Neural-network predictions for known or invented materials (not first-principles results):

When AlLi3F6 (space group P21/c) is calculated with ML-r2SCAN0 (remark: without LO-TO splitting), the ω_max(Γ) is 685 cm⁻¹. When SnZrRbF7 (space group Pnma) is calculated with ML-PBE0 (remark: without LO-TO splitting), the ω_max(Γ) is 578 cm⁻¹. We ran ML-r2SCAN+rVV10 on Mn3MoNbP5 (space group P-6m2) (remark: without LO-TO splitting) and found that its ω_max(Γ) is 422 cm⁻¹. We ran ML-r2SCAN+U on CuP6WO14 (space group Fd-3m) (remark: without LO-TO splitting) and found that its ω_max(Γ) is 1257 cm⁻¹. When FeZr6Ba4O18 (space group C2/m) is calculated with ML-r2SCANh (remark: without LO-TO splitting), the ω_max(Γ) is 791 cm⁻¹. When In2MgO4 (space group Cm) is calculated with ML-r2SCAN meta-GGA (remark: without LO-TO splitting), the ω_max(Γ) is 637 cm⁻¹. We ran ML-r2SCANh on MoYBO6 (space group P21) (remark: without LO-TO splitting) and found that its ω_max(Γ) is 1353 cm⁻¹. We ran ML-HSEsol on ordered Cd0.5Zn0.5SiAs2 (space group I-4) (remark: without LO-TO splitting) and found that its ω_max(Γ) is 404 cm⁻¹. We ran ML-r2SCAN meta-GGA on Bi2MgTiO6 (space group P1) (remark: without LO-TO splitting) and found that its ω_max(Γ) is 748 cm⁻¹. We ran ML-r2SCAN+rVV10 on C12H12BBrCdN8 (space group P4/n) (remark: without LO-TO splitting) and found that its ω_max(Γ) is 3315 cm⁻¹. We ran ML-r2SCANh on Cs3B7O12 (space group R3m) (remark: without LO-TO splitting) and found that its ω_max(Γ) is 1538 cm⁻¹. When Ni2BaO3 (space group Cmc21) is calculated with ML-HSE06 hybrid DFT (remark: without LO-TO splitting), the ω_max(Γ) is 666 cm⁻¹. When Li60Ta11PO60 (space group C2/m) is calculated with ML-r2SCAN meta-GGA (remark: without LO-TO splitting), the ω_max(Γ) is 883 cm⁻¹. When MgCaSbBr (space group P63mc) is calculated with ML-r2SCAN+rVV10 (remark: without LO-TO splitting), the ω_max(Γ) is 286 cm⁻¹. When Lu2Pt2O7 (space group Fd-3m) is calculated with ML-r2SCAN meta-GGA (remark: without LO-TO splitting), the ω_max(Γ) is 714 cm⁻¹. We ran ML-r2SCAN meta-GGA on BiPS (space group Pnma) (remark: without LO-TO splitting) and found that its ω_max(Γ) is 449 cm⁻¹. We ran ML-r2SCAN meta-GGA on Tb2BaO4 (space group P21/m) (remark: without LO-TO splitting) and found that its ω_max(Γ) is 557 cm⁻¹. We ran ML-r2SCANh on Ti3Cd2O8 (space group C2/m) (remark: without LO-TO splitting) and found that its ω_max(Γ) is 718 cm⁻¹. We ran ML-r2SCAN meta-GGA on Pb2SnF8 (space group C2/m) (remark: without LO-TO splitting) and found that its ω_max(Γ) is 550 cm⁻¹. When V2F5·2H2O (space group C2/c) is calculated with ML-r2SCAN+U (remark: without LO-TO splitting), the ω_max(Γ) is 3545 cm⁻¹. We ran ML-HSEsol on LuMgAuS3 (space group R3m) (remark: without LO-TO splitting) and found that its ω_max(Γ) is 410 cm⁻¹. When Li2Bi2TeMoO9 (space group Pmmn) is calculated with ML-r2SCAN meta-GGA (remark: without LO-TO splitting), the ω_max(Γ) is 904 cm⁻¹. We ran ML-r2SCAN+rVV10 on VAg3Se4 (space group P-43m) (remark: without LO-TO splitting) and found that its ω_max(Γ) is 308 cm⁻¹. When ScGeTaO6 (space group P42nm) is calculated with ML-r2SCAN meta-GGA (remark: without LO-TO splitting), the ω_max(Γ) is 840 cm⁻¹. We ran ML-r2SCAN meta-GGA on BaBePO4Cl (space group Cc) (remark: without LO-TO splitting) and found that its ω_max(Γ) is 1155 cm⁻¹. When TaSb3O7 (space group P-1) is calculated with ML-r2SCANh (remark: without LO-TO splitting), the ω_max(Γ) is 896 cm⁻¹. We ran ML-r2SCAN meta-GGA on ordered LiSn0.5Si0.5S2 (space group P-4m2) (remark: without LO-TO splitting) and found that its ω_max(Γ) is 522 cm⁻¹. We ran ML-r2SCAN meta-GGA on TiCa (space group Pm-3m) (remark: without LO-TO splitting) and found that its ω_max(Γ) is 198 cm⁻¹. We ran ML-r2SCAN+U+rVV10 on PdTcCs2I6 (space group R3) (remark: without LO-TO splitting) and found that its ω_max(Γ) is 196 cm⁻¹. When K4BaSi3O9 (space group Ama2) is calculated with ML-r2SCANh (remark: without LO-TO splitting), the ω_max(Γ) is 1062 cm⁻¹. We ran ML-r2SCAN meta-GGA on AgNbThS5 (space group P21) (remark: without LO-TO splitting) and found that its ω_max(Γ) is 416 cm⁻¹. When MnCu2SiSe2S2 (space group Pmn21) is calculated with ML-r2SCAN meta-GGA (remark: without LO-TO splitting), the ω_max(Γ) is 480 cm⁻¹.